Estimates for ideal, clean interfaces

With ML-r²SCAN+rVV10, we obtain for P41212 Ti5Si4(100) on R-3m BaNiF6(11-20) (remark: this method failed a lab check: work of separation) a work of separation of 4.2 J/m².
Calculations on P63/mmc BN(0001) on R-3m Ca2PI(0001) with ML-r²SCAN+rVV10 yield a work of separation of 0.18 J/m².